Machine-learning estimates, not calculations

- orthorhombic Si2N2O, Ba_Si substitution paired with scandium in place of one silicon atom: estimated HSE06 (remark: shallow levels aren't counted) +1/0 level relative to the VBM 0.49 eV
- ZnO, H in interstitial configuration carrying total charge -1, wurtzite: ML-r2SCAN hopping barrier for long-range diffusion 1.2 eV
- wurtzite AlN, Zn_Al substitutional defect with the Fe_Al substitutional defect as its nearest neighbour: estimated HSE06 (remark: shallow levels aren't counted) ε(0/-1) referenced to the valence band edge 1.15 eV
- diamond cubic Si (space group Fd-3m), Ni on Si's site next to interstitial Cl: ML-HSE06 (remark: shallow levels aren't counted) ε(+1/0) − E_V 0.52 eV
- sapphire (Al2O3), complex of substitutional niobium on the aluminum sublattice and yttrium at an aluminum site: ML-predicted HSE06 (remark: shallow levels aren't counted) +2/+1 transition level relative to the CBM (downward) 4.33 eV
- zinc-blende AlAs, Ag_Al substitutional defect adjacent to S occupying one As site: ML-estimated HSE06 complex binding energy, Ag_Al(-2) + S_As(+1) → Ag_Al–S_As(-1) 1.23 eV
- A-La2O3, Ag at a La site paired with Na on the La site: ML-predicted HSE06 (remark: shallow levels aren't counted) location of ε(-2/-4) above the valence band edge 1.62 eV
- cubic BN, Mo substituting for B beside Li at a B site: surrogate HSE06 binding energy (positive if they attract) (Fermi level at the conduction band's bottom) -0.03 eV
- zinc-blende GaAs (space group F-43m), interstitial Cr immediately neighbouring Mo occupying one Ga site: ML-estimated HSE06 reaction energy gain for Mo_Ga(0) + Cr_i(0) → Mo_Ga–Cr_i(0) 0.85 eV
- MgO (space group Fm-3m), hydrogen interstitial next to a sodium interstitial: ML-estimated HSE06 (remark: shallow levels aren't counted) +2/0 level relative to the VBM 4.33 eV
- rutile GeO2, C on O's site next to Li on Ge's site: ML-estimated HSE06 (remark: shallow levels aren't counted) energy of the +2/+1 transition below the conduction band bottom 1.82 eV
- low quartz (SiO2), Se_O-Si_i pair: estimated HSE06 binding energy (positive if they attract) (Se_O(0) + Si_i(0) → Se_O–Si_i(0)) 0.91 eV
- baddeleyite-type HfO2, La at a site normally held by Hf and As on the O sublattice side by side: ML-HSE06 energy released by the reaction As_O(+2) + La_Hf(-1) → As_O–La_Hf(+1) 1.07 eV
- CuAu-I ordered InGaAs2 (space group P-4m2), 1NN complex of substitutional Te on the As site with one Hf atom in place of a host In atom, an ordered alloy: ML-estimated HSE06 equilibrium binding energy at the valence band's top -0.36 eV
- bulk 2H-WS2, complex of a B atom occupying a W site and an O_S substitution: ML-HSE06 energy gain upon B_W(-1) + O_S(0) → B_W–O_S(-1) 0.11 eV
- bixbyite In2O3, empty O lattice site in the first coordination shell of Be substituting for In: ML-estimated HSE06 binding energy of the neutral pair 3.12 eV
- zinc-blende ZnSe (space group F-43m), Nb atom occupying a Zn site next to a vacant Se site: ML-HSE06 (remark: shallow levels aren't counted) +1/0 charge-state transition energy above the VBM 1.65 eV
- fluorite CaF2, Ge_Ca substitution next to substitutional phosphorus on the fluorine sublattice: surrogate HSE06 (remark: shallow levels aren't counted) transition level above valence band (+2/+1) 3.72 eV
- GaN (space group P63mc), W migration by the interstitial mechanism, wurtzite, charge +1: ML-predicted HSE06 hopping barrier for long-range diffusion 1.25 eV
- C (space group Fd-3m), As_C-Ti_C complex: surrogate HSE06 binding energy, neutral complex from neutral partners 1.3 eV
- 4H-SiC, nearest-neighbor pair of a N atom at an interstitial site and a Li atom occupying a C site: surrogate HSE06 (remark: shallow levels aren't counted) -1/-2 thermodynamic level (from VBM) 2.37 eV
- Hf0.5Zr0.5O2 in hafnia's polar orthorhombic form, with Hf and Zr in alternate (001) planes, Ba_Zr-Cu_Zr complex: estimated HSE06 (remark: shallow levels aren't counted) ε(0/-1) − E_V 0.99 eV
- Cu2O (space group Pn-3m), Nb_Cu-Fe_i complex: ML-HSE06 fixed-charge binding energy for Nb_Cu(0) + Fe_i(0) → Nb_Cu–Fe_i(0) 0.36 eV
- β-Si3N4, vacancy of N next to interstitial K: surrogate HSE06 (remark: shallow levels aren't counted) position of the +2/+1 level above the VBM 1.91 eV